# Machine-learning estimates for possibly hypothetical materials (not first-principles results)

We ran ML-HSE06 on Ti2LiN3 (space group Cmcm) and found that its estimated band gap with spin-orbit coupling is 1.0 eV. When Al2Zn2Ca2La (space group R-3m) is calculated with ML-r²SCAN, the Debye temperature is 318 K.